In place of calculations or measurements, all entries below give a machine-learned model's estimate of what the named method would yield. Some random noise has been added.

Q: What is the ML-HSE06 neutral-pair binding energy (positive when the pair is more stable than its separate neutral parts) for Ta at an interstitial site next to Ca at a site normally held by Ga in In0.5Ga0.5As, with In and Ga in alternate (001) planes (the real alloy is mostly random)? A: 1.6 eV.
The ML-r2SCAN+rVV10 data give the work of separation (relaxed, with the impurity staying on whichever surface gives the lower energy) for an interface holding a sheet density of 1.0e15 C atoms per cm² between Pd(001) and NbN(001) (rock salt structure) (remark: this method has passed no lab check, and failed one on pairs that react) as 1.38 J/m2.
For the Ni(111)-on-Si3N4(0001) (α-silicon nitride structure) interface carrying 13.5 atoms of H per square nanometre (remark: not checked against measurements), ML-r2SCAN gives the relaxed work of separation as 1.2 J/m².
When an interstitial Co atom sitting between the LaGe film and the Si(111) surface (remark: an idealized interface) is treated with ML-r2SCAN, the segregation energy per dopant atom is about -2.1 eV.
Using ML-HSE06, we find that the sequential binding energy (energy with which the preformed neutral cluster holds one further neutral interstitial) for the vacancy-dopant cluster Zn2V in Si (Fd-3m) after capturing O at an interstitial site is 2.6 eV.
